ML estimates for real and hypothetical materials.

crystal & space group & system & method & remark & result \\
\hline
Hf4Ta6Ag5S20 & P63/mmc & - & ML-r2SCAN+rVV10 & - & ħω_p 1.39 eV \\
Sc4PdAl3 & P4/mmm & neutral Pd-site vacancy, Pd-rich & ML-r2SCAN & - & defect formation energy 2.14 eV \\
AlPS4 & P-42c & Sn on Al's site & ML-r2SCAN+rVV10 with HSE06 band edges & further charges may be stable & trap level E_t − E_v (0/1−) 2.25 eV \\
Cs3PO3F2 & Fmm2 & - & ML-r2SCAN & without LO-TO splitting & top zone-centre optical mode 1065 cm^-1 \\
GaAs/In0.75Al0.0625Ga0.1875P on InP(001) & - & - & ML-HSE06 + spin-orbit coupling & this method failed a lab check & conduction-band offset (In0.75Al0.0625Ga0.1875P minus GaAs) 0.21 eV \\
glassy Se57Sb19Te17Ge7 & - & - & ML-HSE06 & a learned potential made the glass & predicted energy gap excluding band tails 1.60 eV \\
NaSn(NH2)3 & P21/c & - & ML-r2SCAN+rVV10 & - & predicted band gap E_g 2.90 eV \\
HfMo2 on Si(111) & - & - & ML-r2SCAN & - & interfacial energy γ 0.09 J/m^2 \\